Estimates, from a fitted model

For each compound: ML-estimated formation enthalpy [eV atom⁻¹]; ML-estimated thermal conductivity [W/(m K)]; ML-estimated volume per atom [Å³/atom]; ML-estimated Debye temperature θ_D [K]
Dy₃Ga₂Ir₆ -0.72, 8.9, 17.57, 253
Eu11Se20 -1.78, 1.40, 25.0, 207
Fe₈Hf₃ -0.23, 14.9, 13.82, 379
Ca₂O₃Zn -2.78, 3.93, 12.84, 523
AlF₉Zn₃ -3.00, 3.55, 11.35, 437
Br₆Rb₂Re -1.23, 0.65, 32.5, 124
Hf3TiGeC3O16 -2.60, 3.36, 11.24, 444
PdSb₃ -0.28, 12.1, 24.7, 210
BrFeO -1.25, 6.9, 18.41, 234
BrLiO₃ (space group R3̄c) -0.73, 1.54, 13.10, 328
NbSe₂Zn -0.89, 3.31, 19.65, 250
Fe₀.₆Mo₀.₄O₂ -1.80, 4.55, 12.41, 430
germanium monoxide (space group P4₂/mmc) -1.39, 7.1, 15.07, 376
Ge3Sc2Te8 -0.62, 1.11, 29.7, 179
Mg0.86Hf1.14V2 0.01, 15.8, 17.91, 273
Er₃Hf₃N₇ -1.98, 4.73, 13.23, 439